| Compound | Space group | System | Functional | Remark | Result |
|---|---|---|---|---|---|
| Cd$_{2}$P$_{2}$O$_{6}$ (0001) | R$\bar{3}$, rhombohedral | from the bulk band edges | ML-r2SCAN+rVV10 | - | VBM depth below vacuum 6.0 eV |
| BeEu$_{2}$PrO$_{5}$ (100) | Pnma, orthorhombic | - | ML-r²SCAN | - | workfunction 2.5 eV |
| CsHgSbS3 | Cmc21 | (001) surface | ML-r2SCAN+rVV10 | - | surface formation energy 0.3 J/m^2 |
| Hf$_{5}$CaP$_{6}$ | C2/m, monoclinic | - | ML-r2SCAN+rVV10 | - | plasma frequency 4.8 eV |
| amorphous Se88Al12 oxide | - | - | ML-r²SCAN | a learned potential made the glass | formation energy -1.6 eV atom⁻¹ |
| calcium(111) grown on ruthenium disulfide (100) | - | - | ML-r2SCAN+rVV10 | this method failed a lab check | W$_{sep}$ 2.4 J/m^2 |
| ScN (100) | Fm$\bar{3}$m, cubic | - | ML-r²SCAN | - | ΔE$_{ads}$(CO) at the r²SCAN level -0.8 eV |
| disilicon dinitride oxide (010) grown on potassium lutetium sulfide (10$\bar{1}$4) | - | - | ML-r2SCAN+rVV10 | this method failed a lab check | W$_{sep}$ 1.2 J/m^2 |
| CaZnF4 | P4/mmm | (101) surface | ML-r2SCAN+rVV10 | - | VBM depth below vacuum 8.2 eV |
| aluminum(001)/scheelite-structured YLF(101) interface | - | - | ML-r2SCAN+rVV10 | this method failed a lab check | W$_{sep}$ 0.3 J/m^2 |
| LaBN$_{2}$ | P$\bar{1}$, triclinic | - | ML-r²SCAN | - | total (electronic + ionic) dielectric constant 21 |
| Pb$_{12}$Cs | I4/mmm, tetragonal | - | ML-r²SCAN | - | estimated electronic band gap 0.0 eV |
| MgY$_{2}$La$_{5}$ (110) | Fmm2, orthorhombic | - | ML-r²SCAN | - | workfunction 3.0 eV |
| Cd(0001) on K-ended KMgF3(001) (cubic perovskite structure) | - | - | ML-r2SCAN+rVV10 | this method failed a lab check | W$_{sep}$ 0.3 J/m^2 |
| Mn$_{3}$Ti$_{4}$Si$_{2}$O$_{15}$ | R$\bar{3}$m, rhombohedral | - | ML-r2SCAN+U | - | K$_{0}$ 173 GPa |
| ZnMg$_{2}$S$_{3}$ | Fdd2, orthorhombic | interstitial Mg diffusion, ion charge: 2, path: the easiest | ML-r2SCAN on a learned potential's paths | - | migration energy 0.8 eV |
| amorphous lanthanum strontium silicon oxide (La$_{0.5}$Sr$_{0.26}$Si$_{0.24}$O$_{1.49}$) | - | - | an ML model of a learned potential | - | ρ 5.0 g/cm³ |
| RhLaTeO$_{6}$ | P312, trigonal | Te–La antisite pair, charge: 0 | ML-r2SCAN+rVV10 | - | total energy change on exchanging the positions of two nearby atoms 4.8 eV |
| HfZnGa2 | I4/mmm | Ga and Hf on each other's sites, charge: 0 | ML-r²SCAN | - | total energy change on exchanging the positions of two nearby atoms 2.2 eV |
| In0.25Al0.75As0.125P0.875/In0.125Ga0.875P on GaP(001) | - | - | ML-HSE06+SOC | this method failed a lab check | conduction band lineup (In$_{0.125}$Ga$_{0.875}$P measured from In$_{0.25}$Al$_{0.75}$As$_{0.125}$P$_{0.875}$) 0.5 eV |
| amorphous S-Te-In-Ta (29 at.% Te, 11 at.% In and 4 at.% Ta, balance S) | - | - | ML-r2SCAN+rVV10 | a learned potential made the glass | elastic modulus 23 GPa |
| BaCsF$_{3}$ | Pm$\bar{3}$m, cubic | evaluated at temperature T = 300 K | ML-r2SCAN+U | - | lattice thermal conductivity κ$_{l}$ in the absence of isotopic disorder 1.2 W/(m K) |
| crystalline TaTiC2 on amorphous HfO2 | - | - | ML-r²SCAN | a learned potential made the glass | unrelaxed work of separation 1.7 J/m^2 |
| CaV2O6 | C2/c | (11-1) surface, from the bulk band edges | ML-r²SCAN | - | VBM depth below vacuum 8.7 eV |
| La3Cu2Ni4Pd3 | R-3m | - | ML-r²SCAN | - | elastic shear modulus 39 GPa |
| amorphous aluminum silicon scandium oxide (Al$_{0.41}$Si$_{0.33}$Sc$_{0.26}$O$_{1.665}$) | - | - | ML-r²SCAN | a learned potential made the glass | formation energy -3.2 eV atom⁻¹ |
| Bi$_{4}$Se$_{3}$(0001) contact on dysprosium oxide (110) | - | - | ML-r2SCAN+rVV10 with HSE06 band edges | this method failed a lab check; 4f levels left out | n-type SBH 3.2 eV |
| amorphous aluminum hafnium niobium oxide (Al$_{0.43}$Hf$_{0.31}$Nb$_{0.26}$O$_{1.915}$) | - | - | ML-r²SCAN | a learned potential made the glass | static relative permittivity ε$_{r}$ 15 |
| monolayer antimonene supported on molybdenum(100) | - | - | ML-r2SCAN+rVV10 with HSE06 band edges | this method failed a lab check | n-type SBH 1.1 eV |
| amorphous B55Si21Ge15Na9 oxide | - | - | ML-r2SCAN with HSE06's shift | a learned potential made the glass; this method failed a lab check | estimated optical band gap (Tauc) 6.3 eV |
| GaAlAs (62.5% Ga)/GaAsSb (31.25% Sb) heterostructure, strained to GaAs (001) | - | - | ML-HSE06+SOC | this method failed a lab check | conduction band lineup (GaAs$_{0.6875}$Sb$_{0.3125}$ measured from Ga$_{0.625}$Al$_{0.375}$As) -0.2 eV |
| amorphous IGZO (Zn:In:Ga = 49:31:20) | - | - | ML-r2SCAN+rVV10 | a learned potential made the glass | elastic modulus 100 GPa |